monoclinic Ce2In2IrRh (Cm, no. 8) by ML-DFT (r2SCAN) -> interband ε2 (3 eV) 15.9
orthorhombic As2Cs3La12Sb6Te (Cmcm, no. 63) by ML-r2SCAN+rVV10 -> interband ε2 (3 eV) 8.9
hexagonal Hf6IrTe2Yb (P-62m, no. 189) by ML-DFT (r2SCAN) -> interband ε2 (3 eV) 13.0
tetragonal FePdPtW (P4mm, no. 99) by ML-DFT (r2SCAN) -> interband ε2 (3 eV) 18.8
tetragonal Fe2PdTi3 (P4/mmm, no. 123) by ML-DFT (r2SCAN) -> interband ε2 (3 eV) 17.2
monoclinic GeSn2Te3Y6 (C2/m, no. 12) by ML-r2SCAN+rVV10 -> interband ε2 (3 eV) 9.5
orthorhombic AlFe2Sr6 (Immm, no. 71) by ML-DFT (r2SCAN) -> interband ε2 (3 eV) 5.92
tetragonal CoNdOsSi2 (I-4m2, no. 119) by ML-DFT (r2SCAN) -> interband ε2 (3 eV) 10.9
Th12Re5C15 (P-62m) by ML-DFT (r2SCAN) -> interband ε2 (3 eV) 13.9
tetragonal MgTaZn6 (P4/mmm, no. 123) by ML-DFT (r2SCAN) -> interband ε2 (3 eV) 20.8
rhombohedral AsC8Nb8STi4 (R3, no. 146) by ML-DFT (r2SCAN) -> interband ε2 (3 eV) 14.5
rhombohedral FeLa4Pd2 (R-3m, no. 166) by ML-DFT (r2SCAN) -> interband ε2 (3 eV) 10.7
Sc8Ge3Te5 (R-3m) by ML-r2SCAN+rVV10 -> interband ε2 (3 eV) 10.0
tetragonal Ir2Y (I4/mmm, no. 139) by ML-DFT (r2SCAN) -> interband ε2 (3 eV) 16.4
CaFGa3 (Cmcm) by ML-DFT (r2SCAN) -> interband ε2 (3 eV) 16.7
orthorhombic BaCuF (Pmm2, no. 25) by ML-r2SCAN+rVV10 -> interband ε2 (3 eV) 4.86